Formula; Symmetry; Case; Functional; Remark; E(0/−) - E_VBM [eV]
cubic ordered Cd0.5Hg2.5Te2S2; No. 215; mercury vacancy; ML-HSE06; further charges may be stable; 0.20